PdZn on AlN(000-1); ML-r²SCAN; interface energy: 2.12 J/m2
Lu5Si3 on Si(110), with segregated Sn; ML-r²SCAN; interface energy: 0.75 J/m2
FeCo2Si on SiGe(001); ML-r²SCAN; interface energy: 2.18 J/m2
ZnS(110) contacted by Ti3Rh5; ML-r²SCAN; interface energy: 0.93 J/m2
ZnO(000-1) contacted by WC; ML-r²SCAN; interface energy: 0.08 J/m2
TiOs on Si(111); ML-r²SCAN; interface energy: 1.07 J/m2
GaN(10-10) contacted by Ti3Sb; ML-r²SCAN; interface energy: -0.64 J/m2
In2AsP(001) contacted by Pd; ML-r²SCAN; interface energy: -1.52 J/m2
CdSe(0001) contacted by HfNi2Ga; ML-r²SCAN; interface energy: -0.10 J/m2
CdTe(001) contacted by ScNi2Ga; ML-r²SCAN; interface energy: -0.01 J/m2
InGaP2(001) contacted by Hf2Pd; ML-r²SCAN; interface energy: -0.23 J/m2
InGaAs2(001) contacted by Re; ML-r²SCAN; interface energy: 1.45 J/m2
In2AsP(110) contacted by Ta3B4; ML-r²SCAN; interface energy: 1.62 J/m2
LaOs2 on AlN(0001); ML-r²SCAN; interface energy: 1.45 J/m2
6H-SiC(0001) contacted by NiAs; ML-r²SCAN; interface energy: 1.51 J/m2
AlGaSb2(001) contacted by LaRh3; ML-r²SCAN; interface energy: -0.52 J/m2